Surrogate-model predictions

Within surrogate r2SCAN, Mo atom at an interstitial site with charge +4 in AlN in P63mc (wurtzite) is found to have a diffusion barrier of 2.21 eV.
Within ML-estimated r2SCAN, Lu_i, q = +1 in GeO2 in P3121 (α-quartz) is found to have a hopping barrier for long-range diffusion of 1.42 eV.